Machine-learning estimates, not calculations

With ML-predicted HSE06, we obtain for the nearest-neighbour pair of Cu occupying one Hf site and the Li_i defect in ferroelectric orthorhombic HfO2 a binding energy of the 0 complex of 1.17 eV.
With ML-predicted HSE06, we obtain for interstitial Mn next to interstitial Si in diamond cubic Si (Fd-3m) a binding energy (attraction positive) for Mn_i(0) + Si_i(0) → Mn_i–Si_i(0) of 2.36 eV.
Calculations on a Be atom occupying a Ga site next to Ta substituting for Ga in beta-Ga2O3 (C2/m) with surrogate HSE06 yield a binding energy (positive if they attract) (Be_Ga(0) + Ta_Ga(+2) → Be_Ga–Ta_Ga(+2)) of 0.23 eV.
Calculations on an extra F atom between lattice sites paired with the F interstitial at nearest-neighbour distance in zinc-blende GaAs with surrogate HSE06 yield a binding energy (positive if they attract) (F_i(-1) + F_i(+1) → F_i–F_i(0)) of 1.01 eV.